Within ML-r²SCAN + spin-orbit coupling, Cs2Rb3Tl3F12 in Fm-3m is found to have a conduction spin splitting of 0 meV.

Bi6Ba2S in C2/m was studied in ML-r²SCAN+rVV10, where its permittivity at 633 nm (ε1) equals -1.

Within ML-HSE06 + spin-orbit coupling, In0.3125Ga0.6875As0.75Sb0.25/In0.625Al0.375P0.6875Sb0.3125 on InP(001) is found to have a predicted first layer's gap of 0.49 eV.

cubic MgAuIrGa in F-43m was studied in ML-DFT (r2SCAN), where its bulk over shear modulus equals 5.9.